Machine-learning estimates, not calculations

| Crystal | Case | Method | Remark | Result |
|---|---|---|---|---|
| zinc-blende ZnS | nearest-neighbor pair of a Cu_i interstitial and As on the Zn site | ML-estimated HSE06 | - | neutral-state association energy 2.01 eV |
| alpha-GaN | nearest-neighbor pair of Ge replacing a Ga atom and Ca on the Ga site | estimated HSE06 | - | defect-pair binding energy for Ca_Ga(-1) + Ge_Ga(+1) → Ca_Ga–Ge_Ga(0) 0.56 eV |
| zinc-blende InP | complex of C in place of one P atom and substitutional Fe on the In sublattice | ML-estimated HSE06 | shallow levels aren't counted | 0/-1 charge-state transition energy above the VBM 0.18 eV |
| alpha-Al2O3 | S_O-Cu_i pair | surrogate HSE06 | shallow levels aren't counted | transition level above valence band (+5/+4) 0.3 eV |